I222 Ag2BaSnSe4(001) on P63/mmc LiO(0001)
functional: ML-r2SCAN+rVV10 with HSE06 band edges
valence band offset of the film with respect to the substrate: 0.61 eV

tetragonal YPO4 (100)/cubic Y2O3 (110) interface
functional: ML-r2SCAN+rVV10 with HSE06 band edges
valence band offset of the film with respect to the substrate: -1.10 eV

γ-AgI (100)/cubic Ge (110) interface, lattice match 2
functional: ML-r2SCAN+rVV10 with HSE06 band edges
valence band offset of the film with respect to the substrate: -1.12 eV

cubic Rb2Se (111)/orthorhombic KNbO3 (010) interface
functional: ML-r2SCAN+rVV10 with HSE06 band edges
valence band offset of the film with respect to the substrate: 2.88 eV

Fm-3m LaP(100) on P63/mmc Al5C3N(0001)
functional: ML-r2SCAN+rVV10 with HSE06 band edges
valence band offset of the film with respect to the substrate: 0.89 eV

hexagonal MoSe2 (0001)/trigonal Er2O2Se (0001) interface
functional: ML-r2SCAN+rVV10 with HSE06 band edges
remark: 4f levels left out
valence band offset of the film with respect to the substrate: -0.52 eV

cubic SrO (100)/cubic Ge (110) interface
functional: ML-r2SCAN+rVV10 with HSE06 band edges
valence band offset of the film with respect to the substrate: -2.59 eV

Fm-3m KBr(100) on P42/mnm MgH2(110), fit 2
functional: ML-r2SCAN+rVV10 with HSE06 band edges
valence band offset of the film with respect to the substrate: -0.43 eV

benitoite-type BaTiSi3O9 (0001)/cubic AlAs (110) interface
functional: ML-r2SCAN+rVV10 with HSE06 band edges
valence band offset of the film with respect to the substrate: -2.54 eV

orthorhombic Au2O3 (110)/rhombohedral GeTe (11-20) interface
functional: ML-r2SCAN+rVV10 with HSE06 band edges
valence band offset of the film with respect to the substrate: -1.41 eV

monoclinic V2O5 (001)/cubic GaP (110) interface
functional: ML-r2SCAN+rVV10 with HSE06 band edges
valence band offset of the film with respect to the substrate: -2.16 eV

4H SiC (11-20)/cubic CeO2 (111) interface
functional: ML-r2SCAN+rVV10 with HSE06 band edges
valence band offset of the film with respect to the substrate: 1.75 eV

C2/m HgCdO2(100) on R-3m Tl2O(0001)
functional: ML-r2SCAN+rVV10 with HSE06 band edges
valence band offset of the film with respect to the substrate: -1.00 eV

monoclinic Y2Si2O7 (010)/rhombohedral BaTiF6 (10-10) interface
functional: ML-r2SCAN+rVV10 with HSE06 band edges
valence band offset of the film with respect to the substrate: 3.42 eV

P-4m2 InGaAs2(112) [zincblende (110)] on R-3m KErTe2(10-14)
functional: ML-r2SCAN+rVV10 with HSE06 band edges
remark: 4f levels left out
valence band offset of the film with respect to the substrate: 0.22 eV

I-42m Cu2ZnSiTe4(001) on I4mm Pb2ZrTiO6(110) [perovskite (100)]
functional: ML-r2SCAN+rVV10 with HSE06 band edges
valence band offset of the film with respect to the substrate: 1.45 eV

P42/mnm ZnF2(100) on P63mc CdSe(10-10)
functional: ML-r2SCAN+rVV10 with HSE06 band edges
valence band offset of the film with respect to the substrate: -3.40 eV

Fd-3m CoCr2O4(110) on Cmce LaOS(201)
functional: ML-r2SCAN+rVV10 with HSE06 band edges
valence band offset of the film with respect to the substrate: -1.23 eV

tetragonal LaCuOSe (100)/ferroelectric orthorhombic HfO2 (110) interface
functional: ML-r2SCAN+rVV10 with HSE06 band edges
valence band offset of the film with respect to the substrate: 2.91 eV

tetragonal LaOBr (001)/hexagonal Al5C3N (0001) interface
functional: ML-r2SCAN+rVV10 with HSE06 band edges
valence band offset of the film with respect to the substrate: -3.27 eV

tetragonal LaOF (001)/orthorhombic ZnSb (100) interface
functional: ML-r2SCAN+rVV10 with HSE06 band edges
valence band offset of the film with respect to the substrate: -3.13 eV

F-43m GaAs(110) on I4/mmm Ba2ZrS4(110)
functional: ML-r2SCAN+rVV10 with HSE06 band edges
valence band offset of the film with respect to the substrate: 1.43 eV

rhombohedral NaTmS2 (10-14)/tetragonal Ag2BaGeS4 (100) interface
functional: ML-r2SCAN+rVV10 with HSE06 band edges
remark: 4f levels left out
valence band offset of the film with respect to the substrate: -0.89 eV

orthorhombic TlF (100)/triclinic Ca2V2O7 (100) interface
functional: ML-r2SCAN+rVV10 with HSE06 band edges
valence band offset of the film with respect to the substrate: 1.71 eV